Rough figures, taken from calculations and perturbed at random

The 1NN complex of Hf occupying one In site with the W_In substitutional defect in crystalline InGaZnO4, with Ga and Zn ordered in rows was studied in approximate HSE06 (remark: Hf_In–W_In(+4) may not be converged; W_In(+3) may not be converged), where its complex binding energy with E_F at the valence band's top equals -0.97 eV.

Within approximate HSE06, a complex of the Y_Hf substitutional defect and Y occupying one Hf site at nearest-neighbour separation in zircon-type HfSiO4 is found to have a 0/-1 transition level relative to the CBM (downward) of 6.69 eV.

Within approximate HSE06, the N_Se-N_Se complex in zinc-blende ZnSe [F-43m] (remark: the host may rearrange around N_Se–N_Se(+2)) is found to have an energy of the +3/+2 transition below the conduction band bottom of 1.8 eV.

The As_Ga-Mg_Ga pair in zinc-blende GaAs was studied in approximate HSE06, where its binding energy associated with As_Ga(+2) + Mg_Ga(-1) → As_Ga–Mg_Ga(+1) equals 0.46 eV.

La on the Zr sublattice as a nearest neighbour of the C_O substitutional defect in monoclinic ZrO2 was studied in approximate HSE06, where its ε(+3/0) above the valence band maximum equals 2.53 eV.

The B_C-B_Si pair in 3C-SiC [F-43m] was studied in approximate HSE06, where its binding energy of the complex formed via B_C(+1) + B_Si(0) → B_C–B_Si(+1) equals 2.01 eV.

C on the Si site paired with Zn at a Si site in diamond cubic Si [Fd-3m] was studied in approximate HSE06, where its location of ε(-1/-2) above the valence band edge equals 0.48 eV.

The O_S substitutional defect in the first coordination shell of substitutional C on the S site in bulk 2H-MoS2 was studied in approximate HSE06 (remark: C_S–O_S(0) has its parts in two layers), where its pair binding energy at total charge 0 equals -0.09 eV.

Sn at a site normally held by Hf next to the N-on-O substitution in monoclinic HfO2 [P21/c] was studied in approximate HSE06 (remark: some electrons of N_O–Sn_Hf(-3) may be the host's own), where its thermodynamic charge transition level (-1/-3) from the valence band equals 5.74 eV.

Within approximate HSE06, the Al_C-S_C complex in diamond (C) is found to have a binding energy of the complex formed via Al_C(-1) + S_C(+1) → Al_C–S_C(0) of 0.97 eV.

C_i(-2) in BAs (zinc-blende) was studied in approximate r2SCAN, where its migration energy (at least along [0 0 1]) equals 1.51 eV.

Within approximate HSE06, P at a site normally held by Si directly beside the Zr_Si substitutional defect in alpha-quartz SiO2 (remark: the host may rearrange around P_Si–Zr_Si(-1)) is found to have a transition level for +1/-1 relative to the VBM of 5.61 eV.